Neither calculated nor measured, every value below is a machine-learned model's estimate of what the named method would find. Some random noise has been added.

Here the pairing energy (isolated neutral defects minus neutral pair, positive if bound) for one Pd atom adsorbed on the sheet in the first coordination shell of a single Pd adatom in monolayer WS2 is given by estimated HSE06 as 1.38 eV.
Estimated r2SCAN predicts the interfacial work of separation (both surfaces relaxed, impurity retained by the one that binds it more strongly) for the Sc(0001)-on-CrB-type VB(101) interface carrying 1.0e15 atoms/cm² of S (remark: not checked against measurements) to be 1.4 J/m².
With the estimated r2SCAN functional, the relaxed separation work for Pt(111)/CuAl2-type Ni2B(101) with H impurities at 1.3e15 cm⁻² between film and substrate (remark: not checked against measurements) works out to 2.2 J/m2.
Estimated r2SCAN+rVV10 relaxed separation work (lower of the values for leaving the impurity on the film or on the substrate) for Cu(111) on Al2O3(11-20) (corundum structure) with 5.6e14 atoms/cm² of Mg where the two meet (remark: this method failed a lab check: a work of adhesion's change between two substrates): 1.6 J/m².
